Estimates for ideal, clean interfaces

* SrBr2 (100) grown on CoF2 (101): ML-estimated r2SCAN+rVV10 work of separation 0.6 J/m²
* Pd2Si (11-21) grown on V2AlC (0001): ML-estimated r2SCAN+rVV10 work of separation 4.4 J/m²
* CrB4 (101) grown on PdS2 (001): ML-estimated r2SCAN+rVV10 (remark: this method failed a lab check: work of separation) work of separation 1.4 J/m²
* P4/mmm NbIr(110) on Cmce Ba2PdF6(100): ML-estimated r2SCAN+rVV10 (remark: this method failed a lab check: work of separation) work of separation 1.8 J/m²